The numbers that follow are not calculations or measurements: all are machine-learned estimates of what the specified method would give. Some random noise has been added.

Question: For a defect pair in Si (Fd-3m) with the B-on-Si substitution next to substitutional Ag on the Si site, what is the defect binding energy (pair and separate parts all uncharged, positive means bound) in ML-predicted HSE06? Answer: about 0.51 eV.
The ML-predicted r2SCAN number for the work of separation of In(101) in contact with MoC(10-11) (tungsten carbide structure) across an interface containing F at 1.25 monolayer coverage (remark: not checked against measurements) is 0.87 J/m².
In this work, the pair stabilization energy (energy saved by combining two neutral defects into a neutral complex) for the Li interstitial and the P_O substitutional defect in adjacent positions in the fluorite CeO2 lattice at the ML-predicted HSE06 level is about 2.97 eV.
Using ML-predicted r2SCAN, we find that the work of separation (relaxed separated slabs minus the joined interface, per unit area, with the impurity on its preferred side) for Co(0001) on LiF(001) (rock salt structure) with Si at a dose of 7.9e14 cm^-2 between them (remark: not checked against measurements) is about 0.3 J/m2.
Note that the ML-predicted HSE06 pair binding strength (energy by which the neutral pair lies below its separate neutral constituents) for the S interstitial and Fe occupying one Si site on neighbouring sites in HfSiO4 is 2.8 eV.
Going by ML-predicted HSE06, the neutral-pair binding energy (positive when the pair is more stable than its separate neutral parts) for an interstitial Mn atom directly beside substitutional Na in germanium should be about 2.15 eV.
If ML-predicted HSE06 is used for Br substituting for O in the first coordination shell of substitutional Bi on the Be site in BeO (P63mc), the resulting pair binding energy (energy of the isolated neutral defects minus that of the neutral pair) is -0.96 eV.
For Mo-ended Mo3Si(001) (A15 structure) covered first with C at a dose of 1.1e15 cm^-2 and then with Sb(0001) (remark: this method has passed no lab check, and failed one on pairs that react), the relaxed separation energy per unit area expected from ML-predicted r2SCAN+rVV10 is about 0.7 J/m².
The ML-predicted r2SCAN+rVV10 prediction for the relaxed film-substrate work of separation of NiAl(110)/N-ended ε-Fe2N-type Ta2N(-12-11) with C impurities at 2.9e14 cm⁻² between film and substrate (remark: this method has passed no lab check, and failed one on pairs that react) is 3.0 J/m².
Entry for a complex of Mg on a host lattice site and interstitial Na at nearest-neighbour separation in Si (remark: all defects neutral): ML-predicted HSE06 binding energy = 1.8 eV.
